Surrogate-model predictions

ML-estimated r2SCAN+rVV10 gives CaZn₂P₂(0001) on top of trigonal praseodymium(III) oxide (0001) a work of separation (WoS) of 1.58 J/m2.
ML-estimated r2SCAN+rVV10 gives palladium silicide (112̄1) on top of titanium diantimonide (112) a work of separation (WoS) of 2.03 J/m2.
ML-estimated r2SCAN+rVV10 predicts that ruthenium diarsenide (101) on top of silver gallium selenide (101) has a work of separation (WoS) of 1.16 J/m2.
ML-estimated r2SCAN+rVV10 gives Ag₃Sn(021) on top of Hf₅Te₄(110) a work of separation (WoS) of 1.12 J/m2.
ML-estimated r2SCAN+rVV10 gives Pm-3m HoRh(100) on I-42m Zr3GeO8(001) (remark: this method failed a lab check: work of separation) a work of separation (WoS) of 3.06 J/m2.
ML-estimated r2SCAN+rVV10 gives NbPd₃(001) on top of Ba₂NF(101̄4) (remark: this method failed a lab check: work of separation) a work of separation (WoS) of 2.61 J/m2.
ML-estimated r2SCAN+rVV10 gives P6/mmm ZrB2(0001) on Fdd2 PtF4(100) (remark: this method failed a lab check: work of separation) a work of separation (WoS) of 7.06 J/m2.
ML-estimated r2SCAN+rVV10 gives actinium dihydride (111) on top of ZrRu(111) a work of separation (WoS) of 2.6 J/m2.
ML-estimated r2SCAN+rVV10 gives Hf₅Ge₃(0001) on top of zinc selenide (111)A (remark: this method failed a lab check: work of separation) a work of separation (WoS) of 2.24 J/m2.
ML-estimated r2SCAN+rVV10 gives platinum(111) on top of TaIr₃(111) a work of separation (WoS) of 5.25 J/m2.
ML-estimated r2SCAN+rVV10 gives nickel carbide (112̄3) on top of hexagonal boron nitride (0001) (remark: this method failed a lab check: work of separation) a work of separation (WoS) of 0.57 J/m2.
ML-estimated r2SCAN+rVV10 gives lanthanum borate (101) on top of potassium auride oxide (100) a work of separation (WoS) of 0.64 J/m2.
ML-estimated r2SCAN+rVV10 gives indium(110) on top of TiIr₃(110) a work of separation (WoS) of 3.66 J/m2.
ML-estimated r2SCAN+rVV10 gives P42/nmc HfO2(001) on Pnnm CaBr2(100) a work of separation (WoS) of 0.9 J/m2.
ML-estimated r2SCAN+rVV10 gives tantalum diboride (0001) on top of LaMg₃(111) a work of separation (WoS) of 3.77 J/m2.
ML-estimated r2SCAN+rVV10 gives Pnma TcP3(100) on Pmc21 AlGaN2(110) [wurtzite (10-10)] a work of separation (WoS) of 2.45 J/m2.